Within ML-DFT-r2SCAN, a neutral missing O atom in Bi7In3O20 [#15] (O-rich limit) is found to have a formation energy of 0.3 eV.

Within ML-DFT-r2SCAN, a neutral missing Pd atom in In3PdMg4 [#71] (Pd-rich limit) is found to have a formation energy of 1.7 eV.

Within ML-DFT-r2SCAN, a neutral missing Se atom in Pd6YKSe8 [#200] (Se-rich limit) is found to have a formation energy of 2.5 eV.

Within ML-r²SCAN+rVV10, a neutral missing Al atom in AlGeS [#166] (Al-rich limit) is found to have a formation energy of 2.3 eV.